Predictions of a model fitted to DFT for materials that may not exist (not calculations).

an ML model of a learned potential run on amorphous lanthanum silicon yttrium oxynitride (La₀.₃₉Si₀.₃₆Y₀.₂₅O₁.₄₈₆N₀.₁₂₉) finished: mass density ρm = 4.9 g/cm³
an ML model of a learned potential run on a-S₀.₈₄As₀.₁₆ finished: mass density ρm = 2.3 g/cm³
an ML model of a learned potential run on a-As₀.₃₉Se₀.₂₇Sb₀.₂₃Ga₀.₁₁ finished: mass density ρm = 5.2 g/cm³
an ML model of a learned potential run on amorphous silicon lanthanum strontium oxynitride (Si₀.₅₉La₀.₃₅Sr₀.₀₆O₁.₄₄₂N₀.₂₁₅) finished: mass density ρm = 4.2 g/cm³
an ML model of a learned potential run on a-Se₀.₇₂Ge₀.₁₂Sb₀.₁Ga₀.₀₆ finished: mass density ρm = 4.4 g/cm³
an ML model of a learned potential run on a-Te₀.₅₃Ge₀.₂₂S₀.₁₉Si₀.₀₆ finished: mass density ρm = 4.5 g/cm³
an ML model of a learned potential run on a-S₀.₄₈As₀.₃₆Ge₀.₀₉Sb₀.₀₇ finished: mass density ρm = 3.4 g/cm³
an ML model of a learned potential run on a-Ge₀.₃₉Te₀.₃₈Si₀.₁₅Se₀.₀₈ finished: mass density ρm = 4.7 g/cm³